# Surrogate-model predictions for materials that may not exist (not calculations)

* keutschite (AgCu2AsS4), copper vacancy: ML-HSE (remark: further charges may be stable) acceptor ionization energy (0/1-) 0.04 eV
* Cu2Ge2Te3S in C2, monoclinic, sulfur vacancy: ML-HSE (remark: further charges may be stable) acceptor ionization energy (0/1-) 0.36 eV
* NaSbS2 (sodium metathioantimonite) in C2/c, monoclinic, tin-for-antimony substitution: ML-r2SCAN with HSE06 band edges (remark: further charges may be stable) acceptor ionization energy (0/1-) 0.32 eV
* Dy2OS2 in P21/c, monoclinic, magnesium-for-dysprosium substitution: ML-DD-RSH-CAM (remark: further charges may be stable; 4f levels left out) acceptor ionization energy (0/1-) 0.47 eV